Estimates for ideal, clean interfaces

estimated r²SCAN+rVV10 predicts that Pb (111) on NiSi<sub>2</sub> (111) (remark: this method has passed no lab check, and failed one on pairs that react) has a work of separation of 1.2 J/m². estimated r²SCAN+rVV10 gives AlAs (110) with a WC (10-10) overlayer (remark: this method failed a lab check: work of separation) a work of separation of 1.9 J/m². estimated r²SCAN+rVV10 predicts that Pnma PtGe(001) on I4/mcm TiSb2(110) has a work of separation of 1.9 J/m². estimated r²SCAN+rVV10 predicts that R3m NiS(11-20) on Fm-3m InTe(110) has a work of separation of 0.8 J/m². estimated r²SCAN+rVV10 predicts that TiN (001) on Co-terminated CoSi (111) (remark: this method has passed no lab check, and failed one on pairs that react) has a work of separation of 1.9 J/m². estimated r²SCAN+rVV10 predicts that Co<sub>2</sub>FeAl (100) with a MgB<sub>2</sub> (10-11) overlayer has a work of separation of 4.2 J/m². estimated r²SCAN+rVV10 gives NaLuS<sub>2</sub> (10-14) with an InP (110) overlayer a work of separation of 0.6 J/m². estimated r²SCAN+rVV10 gives P21/m Ir4Si5(001) on Pm-3m YbIn(100) a work of separation of 2.7 J/m². estimated r²SCAN+rVV10 predicts that Pm-3m NbIr3(100) on P4/nmm HfSiS(001) has a work of separation of 2.5 J/m². estimated r²SCAN+rVV10 gives Im-3m V(110) on Fm-3m PbSe(110) (remark: this method failed a lab check: work of separation) a work of separation of 2.4 J/m². estimated r²SCAN+rVV10 gives Im-3m K(110) on P63/mmc Re(10-11) a work of separation of 1.2 J/m². estimated r²SCAN+rVV10 predicts that MgF<sub>2</sub> (101) with a La<sub>10</sub>Si<sub>8</sub>O<sub>3</sub> (10-10) overlayer (remark: this method failed a lab check: work of separation) has a work of separation of 0.9 J/m².